Estimated by a model fitted to DFT

Within ML-predicted r2SCAN+rVV10, Li(110) on a cubic perovskite-structured KMgF<sub>3</sub>(110) substrate (remark: this method failed a lab check: a work of adhesion's change between two substrates) is found to have an interfacial cleavage energy of 0.7 J/m^2.

Within ML-predicted r2SCAN+rVV10, P6/mmm YB2(10-11) on P42/nmc ZrO2(001) (remark: this method failed a lab check: work of separation) is found to have a work of separation (WoS) of 1.7 J/m^2.